Values estimated by a neural network for known or invented materials (not calculations).

With an ML model of a learned potential, we obtain for amorphous Ga12Sb15Se50Te23 a specific mass of 5.15 g/cm^3.

Calculations on amorphous Si33As11Te27Se29 with an ML model of a learned potential yield a specific mass of 3.72 g/cm^3.